Task: estimate the ML-r²SCAN+rVV10 result for HfSc2O5 (100) (C2/m, no. 12).
Answer: valence band maximum below the vacuum level 6.64 eV

Task: estimate the ML-r²SCAN+rVV10 result for In3AsS3 (221) (Cm, no. 8).
Answer: valence band maximum below the vacuum level 5.96 eV

Q: What does ML-r2SCAN give for the (110) surface of AgInS2 (I-42d)?
A: The valence band maximum below the vacuum level is 6.07 eV.

Q: What does ML-r2SCAN give for Ta3KO8 (111) (C2/c, no. 15)?
A: The valence band maximum below the vacuum level is 7.03 eV.

Task: estimate the ML-r2SCAN result for B7AsP6 (001) (C2, no. 5).
Answer: valence band maximum below the vacuum level 5.24 eV

Task: estimate the ML-r²SCAN+rVV10 result for AlInTe3 (010) (Cc, no. 9).
Answer: valence band maximum below the vacuum level 5.26 eV

Task: estimate the ML-r²SCAN+rVV10 result for MgNa2H4 (001) (I4/mmm, no. 139).
Answer: valence band maximum below the vacuum level 4.53 eV

Task: estimate the ML-r2SCAN result for Be6BaTe4C3O21 (113) (P-1, no. 2).
Answer: valence band maximum below the vacuum level 6.43 eV

Q: What does ML-r2SCAN give for Al2Au2SrBa2O5 (001) (I2_12_12_1, no. 24)?
A: The valence band maximum below the vacuum level is 3.07 eV.

Q: What does ML-r2SCAN give for the (110) surface of AlN (Pm-3n)?
A: The valence band maximum below the vacuum level is 5.66 eV.

Task: estimate the ML-r²SCAN+rVV10 result for PbZrB2O6 (0001) (R-3, no. 148).
Answer: valence band maximum below the vacuum level 5.53 eV

Task: estimate the ML-r2SCAN result for the (100) surface of BaSi2O5 (Pbam).
Answer: valence band maximum below the vacuum level 5.00 eV

Q: What does ML-r2SCAN give for the (100) surface of KAlH4 (Pnma)?
A: The valence band maximum below the vacuum level is 6.24 eV.

Q: What does ML-r2SCAN give for the (210) surface of SnSi4C5 (I-4)?
A: The valence band maximum below the vacuum level is 5.38 eV.

Q: What does ML-r²SCAN+rVV10 give for the (001) surface of PoCl (C2/m)?
A: The valence band maximum below the vacuum level is 6.46 eV.

Q: What does ML-r²SCAN+rVV10 give for the (130) surface of CaHf4N6 (Cmcm)?
A: The valence band maximum below the vacuum level is 3.86 eV.